ML-r2SCAN+rVV10 gives Zr6MnS5 [I4mm] a Drude plasma frequency of 3.15 eV.

ML-r2SCAN+rVV10, from the Fermi surface gives Fe4Co3Ga [P4/mbm] an average plasma frequency ω_p of 5.58 eV.

ML-r2SCAN predicts that Ca6Si3Pd4Au3 [Immm] has a Drude plasma frequency of 3.25 eV.

ML-r2SCAN, from the Fermi surface predicts that MnCoAsF [P21/c] has an average plasma frequency ω_p of 1.71 eV.

ML-r2SCAN predicts that HfScNbAu [P4mm] has a Drude plasma frequency of 4.47 eV.

ML-r2SCAN predicts that La2YAs [Fm-3m] has a Drude plasma frequency of 3.29 eV.

ML-r2SCAN predicts that YAuAg [P-62m] has a Drude plasma frequency of 3.92 eV.

ML-r2SCAN gives Ho2GaSi [P21/m] a Drude plasma frequency of 3.37 eV.

ML-r2SCAN predicts that VNi9Si2 [P4/mmm] has a Drude plasma frequency of 2.02 eV.

ML-r2SCAN predicts that La7Fe22Co6Os [P63mc] has a Drude plasma frequency of 1.90 eV.

ML-r2SCAN gives Sr3Au4Ga2 [C2/m] a Drude plasma frequency of 3.75 eV.

ML-r2SCAN+rVV10 gives PtAuBi2 [P-3m1] a Drude plasma frequency of 6.33 eV.

ML-r2SCAN+rVV10 gives hexagonal W2N3 a Drude plasma frequency of 3.50 eV.

ML-r2SCAN gives NiIrSi2 [P-3] a Drude plasma frequency of 3.59 eV.

ML-r2SCAN gives HfV5Co3Mo16W15 [R3m] a Drude plasma frequency of 3.85 eV.

ML-r2SCAN predicts that CaRu2Si2 [I4/mmm] has a Drude plasma frequency of 3.24 eV.